Machine-learning estimates, not calculations

formula; symmetry; case; theory; remark; result
rock salt TaC; -; vacancy-assisted diffusion of substitutional Si on Ta sites; estimated DFT (r2SCAN); -; migration barrier 4.67 eV
zircon-type HfSiO4; -; N_i migration, -1 charge state; estimated DFT (r2SCAN); -; migration barrier 1.27 eV
GaAs; -; (Si_Ga–Na_i) defect complex; estimated hybrid DFT (HSE06); -; binding energy (positive if they attract) (between neutral defects) -0.09 eV
cubic Sc2O3; Ia-3; C on O's site next to Zr on Sc's site; estimated hybrid DFT (HSE06); -; binding energy (positive if they attract) (Fermi level at mid-gap) 0.09 eV
zinc blende ZnS; F-43m; (C_S–H_i) defect complex; ML-predicted hybrid DFT (HSE06); -; binding energy (positive if they attract) (between neutral defects) 3.59 eV
Si; -; (H_i–Ni_i) defect complex; ML-predicted hybrid DFT (HSE06); -; binding energy (positive if they attract) (H_i(-1) + Ni_i(0) → H_i–Ni_i(-1)) 0.6 eV
bixbyite In2O3; Ia-3; Fe on In's site next to interstitial O; ML-estimated hybrid DFT (HSE06); -; binding energy (positive if they attract) (between neutral defects) 0.39 eV
rhombohedral LaAlO3; R-3c; (Zr_La–V_La) defect complex; ML-predicted hybrid DFT (HSE06); shallow levels aren't counted; transition level above valence band (+2/+1) 0.17 eV